According to ML-r2SCAN, a-Al₂₃.₅Si₁₃.₈O₆₂.₈ (remark: a learned potential made the glass) has an energy of formation of -3.03 eV/atom.
According to ML-r2SCAN, KNiO₂ in No. 12 has a ΔHf of -1.29 eV/atom.
According to ML-HSEsol, Ca₂HgO₂I₂ in No. 12 (remark: without LO-TO splitting) has a highest Γ-point phonon frequency of 625 1/cm.
According to ML-r2SCAN, LiBaLu₃₁O₄₆ in No. 1 has a predicted E_gap of 1.08 eV.
According to ML-r2SCAN, Al₃In₂BiSe₃S₆ in No. 1 (T = 300 K) has a lattice thermal conductivity without isotope scattering of 1.46 W/m·K.
At the ML-r2SCAN level, Y₂Ni₃CuSi₄ in No. 115 shows a ΔHf of -0.80 eV/atom.
According to ML-r2SCAN, the CdSbTe₂Br(101) surface in No. 12 (from the bulk band edges) has a valence band maximum below the vacuum level of 5.50 eV.
According to ML-r2SCAN, CaMgSn₂N₄ in No. 3 has a direction-averaged phonon thermal conductivity of the isotopically pure crystal at 300 K from the Boltzmann transport equation with r2SCAN of 18.2 W/m·K.
According to ML-r²SCAN+rVV10 with HSE06 band edges, a film of W(110) on GaN(112̄0) has a Schottky barrier to the conduction band of 0.98 eV.
At the ML-r2SCAN level, Mg₂Cu₂P₆O₁₉ in No. 157 shows a conduction-band effective mass of 15.6 m_e.
At the ML-r²SCAN+rVV10 level, amorphous Si39In13Te36S12 (remark: a learned potential made the glass) shows a formation energy E_f of -0.09 eV/atom.
At the ML-r²SCAN with hybrid band edges level, a-Nd₀.₆Si₀.₄O₀.₃₈N₀.₈₈ on top of 4H-SiC (remark: a learned potential made the glass; this method failed a lab check; 4f levels left out) shows a conduction-edge offset (Nd₀.₆Si₀.₄O₀.₃₈N₀.₈₈ minus 4H-SiC) of 0.28 eV.
According to ML-HSE06, S substituting for F (S_F) in alpha-PbO2-type magnesium fluoride (remark: further charges may be stable) has a (+/0) level relative to the valence band maximum of 3.66 eV.
According to ML-r2SCAN, the Ho₃AlO₆(110) surface in No. 36 (from the bulk band edges) (remark: 4f levels left out) has a valence band maximum below the vacuum level of 5.54 eV.
According to ML-HSE06, the Ga₁₀Si₂O₁₉(100) surface in No. 36 (from the bulk band edges) has a valence band maximum below the vacuum level of 8.56 eV.
At the ML-r2SCAN level, Li₃CeU₂N₆ in No. 12 shows a valence-band hole effective mass of 17.2 m_e.